Properties predicted by machine learning for possibly hypothetical materials (not calculations).

| Formula | Space group | Case | Method | Remark | IP [eV] |
|---|---|---|---|---|---|
| CsScSe₂ | R3̄m | (011̄5) facet | ML-DFT (r2SCAN) | - | 4.19 |
| GdInS3 | Pnma | (001) surface | ML-DFT (r2SCAN) | - | 6.50 |
| Rb₆LuZrCu₃S₈ | P1̄ | (011) facet | ML-r²SCAN+rVV10 | - | 3.04 |
| In4AlAs5 | I-4 | (120) surface | ML-r²SCAN+rVV10 | - | 5.20 |
| Ni7CaGa16S32 | C2/m | (001) surface | ML-r²SCAN+rVV10 | - | 4.32 |
| FrBaTaS₄ | P2₁/m | (101̄) facet | ML-DFT (r2SCAN) | - | 5.02 |
| Na₂HfMoO₆ | P3̄1c | (112̄3) facet | ML-DFT (r2SCAN) | - | 6.23 |
| TlGaMoO₆ | P1̄ | (001) facet | ML-DFT (PBEsol) | - | 7.50 |
| KNa₂BO₂ | Pnnm | (010) facet | ML-DFT (r2SCAN) | - | 2.30 |
| H₅V₃O₁₀ | P1̄ | (011̄) facet | ML-r²SCAN+rVV10 | - | 7.94 |
| In2NP | I-42d | (110) surface | ML-DFT (r2SCAN) | - | 5.33 |
| Zn₂SeO₅ | Cmcm | (110) facet | ML-DFT (r2SCAN) | - | 7.16 |
| Rh₂Te₂IBr | Cm | (001) facet | ML-r²SCAN+rVV10 | - | 5.67 |
| Ca₂SnS₄ | Pbam | (010) facet | ML-r²SCAN+rVV10 | - | 5.74 |
| AgCa2Y2AsS4 | C2/m | (31-2) surface | ML-r²SCAN+rVV10 | - | 4.27 |
| CsLiV₂O₆ | C2/c | (210) facet | ML-DFT (r2SCAN) | - | 7.07 |
| KDyO₂ | R3̄m | (101̄4) facet | ML-DFT (r2SCAN) | 4f levels left out | 4.01 |
| Rb3H6TeO6Cl3 | R-3c | (11-20) surface | ML-DFT (r2SCAN) | - | 6.33 |
| AlHTe | P21/c | (210) surface | ML-DFT (r2SCAN) | - | 5.71 |
| Al₂V₄O₁₃ | C2/m | (401̄) facet | ML-DFT (r2SCAN) | - | 7.89 |
| LiBaSb | P6₃/mmc | (101̄2) facet | ML-DFT (r2SCAN) | - | 3.46 |
| As2S3 | P-1 | (001) surface | ML-r²SCAN+D4 | - | 5.87 |
| Ba₂WO₅ | Pna2₁ | (010) facet | ML-DFT (r2SCAN) | - | 4.20 |
| LiTlF5 | C2/c | (10-1) surface | ML-DFT (r2SCAN) | - | 9.42 |